README: all listed values are machine-learned estimates of what the stated method would give and should not be cited as calculations or measurements. Some random noise has been added.

Within the estimated r²SCAN+rVV10 approximation, the work of separation (relaxed separated slabs minus the joined interface, per unit area, with the impurity on its preferred side) for Ta(110) bonded to rock salt-structured HfC(001) with an amount of carbon equivalent to 1 ML in between (remark: this method has passed no lab check, and failed one on pairs that react) takes the value 2.6 J/m2.
For Ag(001) deposited over hydrogen at 4.0 atoms per nm² on wurtzite-structured ZnO(10$\bar{1}$0) (remark: this method failed a lab check: a work of adhesion's change between two substrates), estimated r²SCAN+rVV10 gives the work of adhesion (energy per area to part the interface into relaxed surfaces, leaving the impurity where the energy is lower) as about 1.27 J/m2.
For the relaxed film-substrate work of separation of the W(110)-on-β-YF3-structured YF$_3$(001) interface carrying 10.3 atoms/nm² of boron (remark: this method failed a lab check: a work of adhesion's change between two substrates), estimated r²SCAN+rVV10 yields 0.61 J/m2.
The predicted relaxed separation work for a layer of Tl(0001) on a substrate of B-terminated aluminium diboride-structured TaB$_2$(0001) with a sheet density of 1.1e15 hydrogen atoms per cm² sandwiched between them (remark: not checked against measurements), using estimated r²SCAN, is 0.1 J/m2.
Property: relaxed work of separation (cost per unit area of detaching the film, with the impurity on the more favourable face); system: an interface holding 6.3 carbon atoms per square nanometre between Pt(111) and wolframite-structured InTaO$_4$($\bar{1}$11) (remark: not checked against measurements); estimated r²SCAN value: 0.8 J/m2.
The estimated r²SCAN+rVV10 value of the relaxed adhesion energy (work per area to split the interface, minimized over which surface keeps the impurity) for Au(001) on TaN-terminated ε-Fe2N-structured Ta$_2$N(10$\bar{1}$1) with 1.1e15 atoms/cm² of zirconium between them (remark: this method has passed no lab check, and failed one on pairs that react) is 4.3 J/m2.
Based on estimated r²SCAN, the separation energy per unit area (after relaxation, impurity kept on the side that minimizes the energy) for rhombohedral MoB2-structured MoB$_2$(01$\bar{1}$2) covered first with an amount of nitrogen equivalent to 1/4 ML and then with Ir(111) (remark: not checked against measurements) is estimated at 2.4 J/m2.
Evaluating the relaxed separation work (lower of the values for leaving the impurity on the film or on the substrate) for an interface holding a sheet density of 1.0e15 chlorine atoms per cm² between Li(110) and rock salt-structured HfC(110) (remark: this method has passed no lab check, and failed one on pairs that react) with estimated r²SCAN+rVV10 gives 2.4 J/m2.
Q: What is the estimated r²SCAN work of adhesion (energy per area to part the interface into relaxed surfaces, leaving the impurity where the energy is lower) for Pd(111)/CrB-structured VB(111) with 2.9e14 zirconium atoms per square centimetre between film and substrate (remark: not checked against measurements)? A: 3.04 J/m2.
System: Ti-terminated Mn5Si3-structured Ti$_5$Si$_3$(0001) coated with Nb(110), with 1.11 ML of sulfur at the boundary (remark: not checked against measurements); functional: estimated r²SCAN; film-substrate work of separation (including relaxation, with the impurity remaining on the surface where it is more stable): 2.7 J/m2.
For Au(001) on FeSi-structured CoSi(110) with manganese at an areal density of 12.3 nm^-2 trapped beneath the film (remark: not checked against measurements), the work of separation after relaxation at the estimated r²SCAN level of theory is 2.99 J/m2.
